Machine-learning estimates, not calculations

ML-estimated r²SCAN+rVV10 run on NdGa2(0001) (P6/mmm) on V6Si5(110) (Ibam) finished: interfacial work of separation = 3.07 J m-2
ML-estimated r²SCAN+rVV10 run on BaNb4O6(001) (P4/mmm) on GeO2(100) (P42/mnm) (remark: this method failed a lab check: work of separation) finished: interfacial work of separation = 1.41 J m-2
ML-estimated r²SCAN+rVV10 run on Fm-3m Al(100) on Fm-3m Mg2Sn(111) (remark: this method failed a lab check: work of separation) finished: interfacial work of separation = 0.93 J m-2
ML-estimated r²SCAN+rVV10 run on In2Si2O7(010) (C2/m) on Ba2ZnN2(110) (I4/mmm) finished: interfacial work of separation = 1.98 J m-2